compound & symmetry & method & site magnetic moment (max.) [Bohr magnetons] \\
\hline
As$_8$Au$_8$Mn$_7$Ti & F$\bar{4}$3m & ML-r²SCAN & 4 \\